Neural-network predictions for materials that may not exist:

We ran ML-r2SCAN on FeGa₂Se₂S₂ (space group C2) and found that its high-frequency relative permittivity is 6.54.
We ran ML-r2SCAN+rVV10 with HSE06 band edges on monolayer BiOBr on NbS2 (remark: this method failed a lab check) and found that its Schottky barrier Φn is 1.37 eV.
When Ni2SiTe4 (space group Pm) is calculated with ML-r2SCAN+rVV10, the K0 is 39.0 GPa.
We ran ML-r2SCAN+rVV10 with HSE06 band edges on Sc on Ga's site in Ga7InSb8 (space group F-43m) (in the growth that favours it most) (remark: further charges may be stable) and found that its defect formation energy E^f for a mid-gap Fermi level is 1.62 eV.
We ran ML-PBEsol on Cu₆CoSe₂ (space group P-4m2) and found that its K0 is 110 GPa.
When amorphous Ge–Sb–Se (7 at.% Ge, 17 at.% Sb and 76 at.% Se) is calculated with ML-r2SCAN+rVV10 (remark: a learned potential made the glass), the mass density ρm is 4.68 g/cm^3.
When F_O in barium tetragermanate (BaGe₄O₉) (space group C2/c) (at the allowed chemical potentials that minimize its formation energy) is calculated with ML-r2SCAN with HSE06 band edges (remark: further charges may be stable), the defect formation energy E^f for a mid-gap Fermi level is -0.07 eV.
When Eu_Pb in Ca₂Tl₂Pb₃C₆O₂₃ (space group P-1) is calculated with ML-r2SCAN with HSE06 band edges (remark: further charges may be stable), the transition level ε(0/-) measured from the VBM is 2.57 eV.
We ran ML-HSE06 + SOC on the InGaAs (In content 43.75%)/Al₀.₆₂₅Ga₀.₃₇₅As₀.₅Sb₀.₅ interface on a (001) InP substrate (remark: this method failed a lab check) and found that its conduction-band offset (second layer minus the first layer) is 1.01 eV.
When a (01-18) slab of CaYHf₂N₄ (space group R-3m) is calculated with ML-r2SCAN, the γ_surf is 1.28 J/m².
When Ba₂NdGe₆Ir₆ (space group Ama2) is calculated with ML-r2SCAN, the plasma frequency is 2.95 eV.
We ran ML-r2SCAN on the PdSb₂–CdSe (0001) interface and found that its γ_int is 0.72 J/m².
When a dilute Ge solute in alpha-chromium is calculated with ML-r2SCAN, the dissolution energy from the elemental solute is 0.01 eV.
When a (111) slab of Pa₂Nb₄Si₃Te₂S₈ (space group Cmcm) is calculated with ML-r2SCAN+rVV10, the γ_surf is 0.89 J/m².
When a stack with a mixed oxide of calcium (50%) and tantalum (50%) between amorphous SiO₂ and amorphous HfO₂ at a coverage of 10.9×10¹⁴ cations/cm² is calculated with ML-r2SCAN (remark: a learned potential made the glass; this method failed a lab check; the HfO2 is largely crystalline), the Vt shift is -0.472 V.
When Cs2Ta3Mo5C5N5 (space group Imma) is calculated with ML-r2SCAN, the ρ(300 K) is 53 μΩ cm.
We ran ML-r2SCAN on ZnSiAsP (space group Cc) and found that its high-frequency relative permittivity is 10.1.
We ran an ML model of the study of a defect (r2SCAN, against HSE06's band edges) on O on Mg's site in Mg2TiO4 (space group P4322) (remark: further charges may be stable) and found that its formation energy of the defect with the Fermi level at mid-gap, under growth conditions that favour it is 3.66 eV.
We ran ML-r2SCAN+rVV10 with HSE06 band edges on the ScN (100) [Fm-3m]/ZnGa₂S₄ (100) [I-4] interface and found that its valence-band offset (film minus the substrate) is 2.99 eV.
When CuCrIn₂Te₄ (space group I-42m) is calculated with ML-r2SCAN+rVV10 (remark: without LO-TO splitting), the highest phonon wavenumber at q = 0 (without LO–TO splitting) is 209 cm⁻¹.
When a Mo₃Mg gate on HfO₂ is calculated with ML-r2SCAN (remark: a learned potential made the glass), the W_sep (unrelaxed) is 2.29 J/m².
We ran ML-r2SCAN+U on KMn₃O₆ (space group C2/m) and found that its electron band mass is 3.2 m_e.
When Na₄Al₃Ge₃O₁₂Br (space group P-43n) is calculated with ML-r2SCAN (remark: without LO-TO splitting), the highest phonon wavenumber at q = 0 (without LO–TO splitting) is 942 cm⁻¹.
We ran ML-r2SCAN+rVV10 on Hg₂ZnIn₆As₇S₂ (space group Imm2) and found that its predicted VBM–CBM gap is 0.00 eV.
When amorphous calcium germanium hafnium oxide (Ge/(Ca+Ge+Hf) = 0.37, Hf/(Ca+Ge+Hf) = 0.07) is calculated with ML-r2SCAN (remark: a learned potential made the glass), the static relative permittivity is 11.9.
When a NbW gate on HfO₂ is calculated with ML-r2SCAN (remark: a learned potential made the glass; this method failed a lab check), the effective work function is 3.77 eV.
We ran ML-r2SCAN on Y₁₂AlFeNiB (space group P3m1) and found that its formation energy is -0.08 eV per atom.
We ran ML-BEEF-vdW, on RPBE's structures on the (201) surface of Tl2Al2Bi (space group P4/mbm) and found that its BEEF-vdW adsorption energy of CH₃ is 0.79 eV.
We ran ML-r2SCAN on FeGa2Sn (space group P-421m) and found that its plasma frequency is 1.81 eV.
We ran ML-RPBE on a (132) slab of MgNi₃B₂ (space group Cccm) and found that its OH adsorption energy using the revised PBE functional of Hammer, Hansen and Nørskov is -0.97 eV.
We ran ML-r2SCAN+rVV10 with HSE06 band edges on the K₂S₃ (010) [Cmc2₁]/CuCrO₂ (1-102) [R-3m] interface and found that its valence-band offset (film minus the substrate) is -0.14 eV.
When Tm₃Lu₂Al₂InO₁₂ (space group P-1) is calculated with ML-r2SCAN0 (remark: 4f levels left out), the predicted VBM–CBM gap is 7.18 eV.